Surrogate-model predictions for real and hypothetical materials:

| crystal | theory | interface dipole [eV] |
|---|---|---|
| Im-3m Ta(110) on F-43m BN(110) | ML-r2SCAN+rVV10 | -0.1 |
| fcc Au(111) on a monoclinic Cu2SiS3(010) substrate | ML-r2SCAN+rVV10 | 0.1 |
| hexagonal AgCoO2(0001) on a trigonal Li2CeP2(0001) substrate | ML-r2SCAN+rVV10 | 1.4 |
| tetragonal Th2N2Te(102) on a hexagonal MoSe2(0001) substrate | ML-r2SCAN+rVV10 | -0.5 |